Estimates from a network trained on simulations for materials that may not exist (not calculations).

trigonal SrMnSeO₆ (P312, no. 149); ML-r²SCAN+U and HSE06; largest shear d 4.9 pC/N
monoclinic CdGeAsP (Cc, no. 9); ML-r2SCAN meta-GGA; largest shear d 2.94 pC/N
triclinic BaCu₂SnTeS₃ (P1, no. 1); ML-r²SCAN+rVV10 and r²SCAN; largest shear d 25.8 pC/N
orthorhombic Sr₂MnAsP (Cmc2₁, no. 36); ML-r²SCAN and PBEsol+U; largest shear d 15.1 pC/N